At the ML-r2SCAN+rVV10 level, Cd2 Ge1 Se1 Te2 [R3m, rhombohedral] shows a mean electron effective mass of 0.255 m_e.

According to ML-r2SCAN, Ba2 F2 O2 Zn1 [I4/mmm, tetragonal] has a mean electron effective mass of 0.47 m_e.

According to ML-r2SCAN+rVV10, B12 Br12 Rb2 [R-3, rhombohedral] has a mean electron effective mass of 0.73 m_e.

According to ML-r2SCAN, B2 Cu1 Na1 Se7 [C2/c, monoclinic] has a mean electron effective mass of 0.92 m_e.

According to ML-r2SCAN+rVV10, GeAs4Se7 [P-3m1] has a mean electron effective mass of 0.183 m_e.

According to ML-r2SCAN, Cs1 O4 Rb1 Se1 [I4/mmm, tetragonal] has a mean electron effective mass of 0.55 m_e.

At the ML-r2SCAN+rVV10 level, Fe1 H5 N1 O5 Pb7 [P21/c, monoclinic] shows a mean electron effective mass of 0.61 m_e.

According to ML-r2SCAN, Ag1 Bi2 Cs4 Na1 [C2/m, monoclinic] has a mean electron effective mass of 0.211 m_e.

At the ML-r2SCAN level, Al2 O29 Ra6 Sb4 V4 [P31m, trigonal] shows a mean electron effective mass of 4.8 m_e.

At the ML-r2SCAN+rVV10 level, Au1 In1 Mg1 Se3 [C2221, orthorhombic] shows a mean electron effective mass of 0.174 m_e.

At the ML-r2SCAN+rVV10 level, C8H8BrN3O5Ge [P-1] shows a mean electron effective mass of 7.2 m_e.

At the ML-r2SCAN+U level, Li3Ni4O8 [C2/m] shows a mean electron effective mass of 2.12 m_e.

At the ML-r2SCAN+rVV10 level, C17H19ClN2S [Pc, monoclinic] shows a mean electron effective mass of 5.9 m_e.

At the ML-r2SCAN level, Mg2SnNb2O8 [C2/c] shows a mean electron effective mass of 5.6 m_e.

According to ML-r2SCAN+U, As3 Au4 Ca3 Cu1 O20 V1 [P-1, triclinic] has a mean electron effective mass of 10.3 m_e.

At the ML-r2SCAN+rVV10 level, CsGeAs [C2/m] shows a mean electron effective mass of 0.40 m_e.

At the ML-r2SCAN level, Na2PrZr(PO4)3 [P213] shows a mean electron effective mass of 10.2 m_e.

At the ML-r2SCAN level, B1 Ca2 N3 Sr1 [P4/mmm, tetragonal] shows a mean electron effective mass of 0.38 m_e.

According to ML-r2SCAN+rVV10, LiGaI4 [P21/c] has a mean electron effective mass of 1.37 m_e.

According to ML-r2SCAN, As1 Ga1 H1 K1 [P3m1, trigonal] has a mean electron effective mass of 0.130 m_e.

At the ML-r2SCAN+U level, Cs2ScV2F9 [P4/mbm] shows a mean electron effective mass of 6.7 m_e.

At the ML-r2SCAN+rVV10 level, CH5N5O6BiS [P-1, triclinic] shows a mean electron effective mass of 8.6 m_e.

According to ML-r2SCAN+U, Ba1 F6 Mo1 [I41, tetragonal] has a mean electron effective mass of 18.3 m_e.

According to ML-r2SCAN+rVV10, TlInSnBr6 [P312] has a mean electron effective mass of 0.82 m_e.